Estimated by a model fitted to DFT

MgV2O6(001) (C2/m) covered by ScAlN2(010) (Pmc21) [wurtzite (10-10)] by surrogate r2SCAN+rVV10 => work of separation 1.91 J/m²
CoCr2O4(110) (Fd-3m) covered by InP(110) (F-43m) by surrogate r2SCAN+rVV10 => work of separation 1.22 J/m²
Fm-3m LaMg3(100) on Fm-3m Cu(111) by surrogate r2SCAN+rVV10 => work of separation 2.28 J/m²
ZnWO4(010) (P2/c) covered by SrCaSi(100) (Pnma) by surrogate r2SCAN+rVV10 => work of separation 1.1 J/m²
P-6m2 ZrTe(10-10) on P63mc MgTe(11-20) by surrogate r2SCAN+rVV10 (remark: this method failed a lab check: work of separation) => work of separation 0.24 J/m²
P6222 NbGe2(10-11) on P4/nmm ZrSiSe(001) by surrogate r2SCAN+rVV10 => work of separation 0.79 J/m²
I4/mcm CuAl2(211) on P63/mmc AuSn(10-10) by surrogate r2SCAN+rVV10 => work of separation 1.68 J/m²
P63/mmc AlTi4N3(0001) on Pm-3m LaPb3(111) by surrogate r2SCAN+rVV10 => work of separation 2.73 J/m²
Pm-3m YPt3(100) on Pn-3m SiC2N4(100) by surrogate r2SCAN+rVV10 (remark: this method failed a lab check: work of separation) => work of separation 1.83 J/m²
P4/mbm Nb3Si2(100) on Pm-3m CoGa(110) by surrogate r2SCAN+rVV10 => work of separation 3.35 J/m²
SrCaGe(100) (Pnma) covered by PrB6(111) (Pm-3m) by surrogate r2SCAN+rVV10 (remark: this method failed a lab check: work of separation) => work of separation 0.95 J/m²
CuInSe2(110) (I-42d) covered by NiAl(111) (Pm-3m) by surrogate r2SCAN+rVV10 (remark: this method failed a lab check: work of separation) => work of separation 1.67 J/m²
Hf5Te4(110) (I4/m) covered by Li(100) (Im-3m) by surrogate r2SCAN+rVV10 => work of separation 0.93 J/m²
HfO2(101) (P42/nmc) covered by Ti2N(110) (P42/mnm) by surrogate r2SCAN+rVV10 (remark: this method failed a lab check: work of separation) => work of separation 2.39 J/m²
NbGa3(101) (I4/mmm) covered by PdCu3(100) (Pm-3m) by surrogate r2SCAN+rVV10 => work of separation 3.25 J/m²
Cs2PbCl6(100) (Fm-3m) covered by CdSe(11-20) (P63mc) by surrogate r2SCAN+rVV10 => work of separation 0.22 J/m²